Rough figures, taken from calculations and perturbed at random

At the approximate HSE06 level, a Cu–Ba defect pair (Cu_{i}–Ba_{Hf}) in monoclinic hafnium oxide (space group P21/c) (remark: Ba_Hf–Cu_i(+3) may not be converged; the host may rearrange around Ba_Hf–Cu_i(+3); the host may rearrange around Ba_Hf(+1); a lower state of Ba_Hf(+1) may be missing) shows an E_b for Fermi level at the host's own trapped hole's level (energy cost of separating the pair) of -0.25 eV. At the approximate r2SCAN level, He_{i} diffusion in θ-alumina (space group C2/m) (neutral charge state) shows a migration barrier along [0 1 0] of 0.97 eV.